Machine-learning estimates, not calculations

We ran ML-predicted r2SCAN+rVV10 on Al$_3$Sc(111) bonded to SnO$_2$(100) (remark: this method failed a lab check: a work of adhesion's change between two substrates) and found that its work of separation is 3.71 J/m².
When the Pm$\bar{3}$m ZrRh$_3$(100)/Fm$\bar{3}$m TbN(100) interface is calculated with ML-predicted r2SCAN+rVV10 (remark: this method failed a lab check: work of separation), the work of separation is 2.67 J/m².
We ran ML-predicted r2SCAN+rVV10 on the Pnma GdGaO$_3$(001)/P2$_1$/c LaTaO$_4$(100) interface and found that its work of separation is 1.83 J/m².
We ran ML-predicted r2SCAN+rVV10 on the P$\bar{6}$m2 TaN(10$\bar{1}$0)/I$\bar{4}$2m Cu$_2$ZnSiTe$_4$(110) interface (remark: this method failed a lab check: work of separation) and found that its work of separation is 0.68 J/m².
When the P4/nmm TaMoN(001)/P2$_1$3 RuGe(100) interface is calculated with ML-predicted r2SCAN+rVV10 (remark: this method failed a lab check: work of separation), the work of separation is 2.06 J/m².
When the Fm$\bar{3}$m ThP(100)/P6$_3$/mmc Ti$_3$AlC$_2$(0001) interface is calculated with ML-predicted r2SCAN+rVV10, the work of separation is 2.7 J/m².
We ran ML-predicted r2SCAN+rVV10 on the Im$\bar{3}$m V(110)/I4/mcm Hf$_2$Si(001) interface and found that its work of separation is 4.13 J/m².
We ran ML-predicted r2SCAN+rVV10 on the Cmcm YGe$_3$(010)/Fd$\bar{3}$m SrPd$_2$(100) interface and found that its work of separation is 2.92 J/m².
When the Pmmn Cu$_3$Al(001)/P4$_1$2$_1$2 SiO$_2$(100) interface is calculated with ML-predicted r2SCAN+rVV10 (remark: this method failed a lab check: work of separation), the work of separation is 2.17 J/m².
We ran ML-predicted r2SCAN+rVV10 on Fm-3m LaMg3(100) on Cmcm ZrSi(111) and found that its work of separation is 1.89 J/m².
We ran ML-predicted r2SCAN+rVV10 on the C2/m TaSb$_2$(20$\bar{1}$)/Pm$\bar{3}$m TbMg(100) interface and found that its work of separation is 2.61 J/m².
When Fm-3m ThN(100) on Pm-3n Nb3Au(100) is calculated with ML-predicted r2SCAN+rVV10, the work of separation is 3.13 J/m².
We ran ML-predicted r2SCAN+rVV10 on the Fm$\bar{3}$m Ag(100)/P$\bar{6}$2m TaN(10$\bar{1}$0) interface and found that its work of separation is 2.59 J/m².
We ran ML-predicted r2SCAN+rVV10 on the P$\bar{4}$2$_1$c Pd$_4$S(100)/I4/mmm HfH$_2$(112) interface and found that its work of separation is 3.94 J/m².
We ran ML-predicted r2SCAN+rVV10 on Ccce AuSn4(110) on Pm-3n V3Ge(110) and found that its work of separation is 3.45 J/m².
When the Cmmm Nb$_5$B$_6$(010)/I4$_1$md NbAs(101) interface is calculated with ML-predicted r2SCAN+rVV10, the work of separation is 3.68 J/m².